Values estimated by a neural network for materials that may not exist (not first-principles results):

ML-DFT (r2SCAN) run on LaY2Pd2NiGe3 in Amm2 finished: elastic stiffness constant C13 = 76 GPa
ML-DFT (r2SCAN) run on AlHfLaBa2O6F2 in P4/nmm, tetragonal finished: elastic stiffness constant C13 = 84 GPa
ML-DFT (r2SCAN) run on AlRh5Sc2B2 in P4/mbm, tetragonal finished: elastic stiffness constant C13 = 140 GPa
ML-DFT (r2SCAN) run on FeIrLa2 in P21/m, monoclinic finished: elastic stiffness constant C13 = 47 GPa